Output of a DFT surrogate for materials that may not exist (not first-principles results):

- amorphous Hf71Si21Al8 oxynitride with 58% N: ML-r2SCAN with HSE06's shift (remark: a learned potential made the glass; this method failed a lab check) predicted E$_{g}$ (Tauc) 3.43 eV
- Y2PtHfP4 [P2/m]: ML-r2SCAN G 60 GPa
- amorphous SiO$_{2}$/HfO$_{2}$ interface modified by an oxide layer of 50 at.% Ce and 50 at.% V on a cation basis: ML-r2SCAN (remark: a learned potential made the glass; this method failed a lab check; the HfO2 is largely crystalline) change in threshold voltage -0.439 V
- AuPdCa [#62], (201) face: ML-r2SCAN γ$_{surf}$ 0.94 J/m2
- BeLiNaF$_{4}$ [#62]: ML-r2SCAN (remark: without LO-TO splitting) highest-frequency Γ mode without LO–TO splitting 908 cm-1
- Ca$_{6}$PS$_{2}$I$_{3}$ [#12]: ML-r2SCAN+rVV10 plasma frequency 2.74 eV
- Sb on CdS(000$\bar{1}$): ML-r2SCAN γ$_{int}$ 0.51 J/m2
- CrP$_{4}$ [#92], As dopant on a P site (AsP), optimal growth conditions for forming the defect: ML-r2SCAN with HSE06 band edges (remark: further charges may be stable) ΔH$_{f}$ (E$_{F}$ = E$_{VBM}$ + E$_{g}$/2) 0.14 eV